Machine-learning estimates for real and hypothetical materials

LuSc4In3Ga2 (space group Pm-3m) by ML-r²SCAN => unscreened plasma energy of free electrons 3.2 eV